Estimates from a network trained on simulations (not first-principles results)

* Sc3Se4 (space group Cmmm): ML-r2SCAN intrinsic resistivity at 300 K 27.4 μΩ cm
* CsNa₁₆TlBr₂ (space group R3m, no. 160): ML-r2SCAN intrinsic resistivity at 300 K 17.9 μΩ cm
* MgSc2Co2SiNi (space group Cmcm): ML-r2SCAN intrinsic resistivity at 300 K 28.5 μΩ cm
* Ce₂Y₄HC₃Cl₂ (space group P6₃/mmc, no. 194): ML-r2SCAN intrinsic resistivity at 300 K 94 μΩ cm
* ZnCo₃Ag₂₈ (space group Fm-3m, no. 225): ML-r2SCAN intrinsic resistivity at 300 K 6.2 μΩ cm
* GdBe (space group Pm-3m): ML-PBEsol intrinsic resistivity at 300 K 42.6 μΩ cm
* Y₃Ru₂Ga₄ (space group C2/m, no. 12): ML-PBEsol with spin–orbit coupling intrinsic resistivity at 300 K 78 μΩ cm
* Ca₉Nb₂Al₂₇Ag₉ (space group Cmcm, no. 63): ML-r2SCAN intrinsic resistivity at 300 K 54 μΩ cm
* MoAg₂ (space group Immm, no. 71): ML-PBEsol with spin–orbit coupling intrinsic resistivity at 300 K 9.6 μΩ cm
* Ta₆NiPd (space group Pm-3, no. 200): ML-r2SCAN intrinsic resistivity at 300 K 79 μΩ cm
* Ca₄Zn₉Ga₉Au₂ (space group Pna2₁, no. 33): ML-r2SCAN intrinsic resistivity at 300 K 27.6 μΩ cm
* TlSb (space group P6₃mc, no. 186): ML-PBEsol with spin–orbit coupling intrinsic resistivity at 300 K 64 μΩ cm
* K₄Mg₂₀Sn₇Pd (space group Cm, no. 8): ML-PBEsol with spin–orbit coupling intrinsic resistivity at 300 K 72 μΩ cm
* Sc₂TaPd₂RhSe₈ (space group P-3, no. 147): ML-r2SCAN intrinsic resistivity at 300 K 151 μΩ cm
* Pt₅ZnSi (space group P4/mmm, no. 123): ML-r2SCAN intrinsic resistivity at 300 K 18.4 μΩ cm
* Zr2Sc6Co3Pd6 (space group Fm-3m): ML-r2SCAN intrinsic resistivity at 300 K 34.1 μΩ cm
* SrGa₂AuB (space group P2₁2₁2₁, no. 19): ML-r2SCAN intrinsic resistivity at 300 K 32.0 μΩ cm
* Hf8C4N (space group R-3m): ML-r2SCAN intrinsic resistivity at 300 K 40.0 μΩ cm
* LaNi2 (space group Cmcm): ML-r2SCAN intrinsic resistivity at 300 K 49 μΩ cm
* Ir₂TaAl (space group Fm-3m, no. 225): ML-r2SCAN intrinsic resistivity at 300 K 64 μΩ cm
* FeNi₃Pd₂ (space group C2/m, no. 12): ML-PBEsol intrinsic resistivity at 300 K 3.58 μΩ cm
* WCo₂B₄ (space group Immm, no. 71): ML-r2SCAN intrinsic resistivity at 300 K 10.8 μΩ cm
* Zr₄V₂Te₉ (space group P-42₁m, no. 113): ML-PBEsol intrinsic resistivity at 300 K 200 μΩ cm
* ThOs₂Ge₂ (space group I4/mmm, no. 139): ML-r2SCAN intrinsic resistivity at 300 K 25.9 μΩ cm